Estimates, from a fitted model

Columns: ML-estimated Poisson's ratio; ML-estimated Debye temperature [K]; ML-estimated thermal conductivity k [W m⁻¹ K⁻¹]
CaFe(CO3)2 = 0.33 507 4.0
KH3Mo2S6 = 0.26 230 2.4
Ga0.9Pt0.1 = 0.30 271 28
Ba0.92Si10.26Sb1.74Pd4 = 0.31 349 13
Sr2CoNbO6 = 0.27 498 3.1
Cu0.97Bi0.03 = 0.34 323 170
Nb2Ge2O = 0.29 370 12
SeBr2 = 0.27 118 1.0
Ca3I2O8 = 0.27 321 1.5
HoNbBi2O7 = 0.26 323 1.0
Ti14CuS2 = 0.29 397 3.3
Li2Si1.9Y0.1O5 = 0.21 655 3.9
CoCd3 = 0.33 230 19
Pb0.03Si0.97C1.017B0.015 = 0.17 981 90
Mg2Ge0.95Si0.05 = 0.17 486 4.8
YbV2 = 0.32 210 9